Surrogate-model predictions.

ML-r2SCAN+rVV10 and r2SCAN predicts that SmFrO$_{2}$ (R-3m) has a polaron effective mass m$_{p}$* (holes) of 5 m_e.
ML-DFT (r2SCAN) gives SnMg$_{2}$Se$_{4}$ (I-42m) a polaron effective mass m$_{p}$* (holes) of 1.5 m_e.